Estimates from a network trained on simulations for known or invented materials (not first-principles results).

Calculations on InGaTeS2 in Cmc21 with ML-r²SCAN+rVV10 yield a compression modulus of 34 GPa.
Calculations on MgSr2ZnO4 in P-31m with ML-DFT (r2SCAN) (remark: without LO-TO splitting) yield a highest phonon wavenumber at q = 0 (without LO–TO splitting) of 645 1/cm.
With ML-r²SCAN and r²SCAN+rVV10, we obtain for KPrS2 in P-43m an electronic dielectric constant of 4.7.
With ML-r²SCAN with HSE06 band edges, we obtain for Cu on Si's site in Cu2SiTeS2 in Imm2 (in the growth that favours it most) (remark: further charges may be stable) a defect formation enthalpy with the Fermi energy at midgap of 1.2 eV.